A fitted model's guesses for materials that may not exist (not calculations)

[an ML model of a dielectric-dependent hybrid + SOC] AgTa0.5Nb0.5O3/PbTiO3 on La0.5Y0.5ScO3(001) (remark: this method failed a lab check): VBO (AgTa0.5Nb0.5O3 − PbTiO3) = -0.41 eV
[ML-r2SCAN+rVV10] a-Ge42Se44Te14 (remark: a learned potential made the glass): formation energy = -0.10 eV per atom
[ML-r2SCAN] Li2MgMn2O6 (C2221): heat of formation = -2.30 eV per atom
[ML-HSE06 + SOC] GaPSb (31.25% Sb)/Al0.125Ga0.875As0.5625Sb0.4375 heterostructure on GaAs(001) (remark: this method failed a lab check): CBO (Al0.125Ga0.875As0.5625Sb0.4375 − GaP0.6875Sb0.3125) = -0.08 eV
[ML-r2SCAN] HfW7 (P4/mmm), (001) surface: surface formation energy = 3.59 J/m2
[ML-r2SCAN] Mg3Cr4Si3Ag6S18 (P21/c): total (electronic + ionic) dielectric constant = 10.7
[ML-r2SCAN+rVV10 with HSE06 band edges] Ni(001) on K-ended KMgF3(001) (cubic perovskite structure): Ec − EF at the interface = 5.58 eV
[ML-r2SCAN] W32Hf2N35 (Cmmm), (010) slab: E_ads(O) from r2SCAN = -0.31 eV
[ML-r2SCAN] Ca2AlN2F (Pnma), (001) slab, from the bulk band edges: IP = 4.36 eV
[ML-r2SCAN] Ir (Fm-3m), dilute Mn solute: solution energy E_sol (elemental solute reference) = -0.92 eV
[ML-HSE06] Rb4P2Se6·4H2O (Pnnm): estimated bandgap = 2.68 eV
[ML-r2SCAN] Sn3MnFe8 (R3m), (10-14) slab: surface formation energy = 1.52 J/m2
[ML-r2SCAN] YTlPbF6 (P42nm): estimated bandgap = 4.75 eV
[ML-HSE06] Sr9Ca6Ta2Ag5Bi3O30 (P-1), (11-1) surface, from the bulk band edges: IP = 4.97 eV
[ML-r2SCAN] Ba5Sc2Si3O14 (Pbcn), (001) slab: IP = 4.96 eV
[ML-r2SCAN+rVV10 with HSE06 band edges] Ca2N contact to 1L MoSe2 (remark: this method failed a lab check): Ec − EF at the interface = 0.53 eV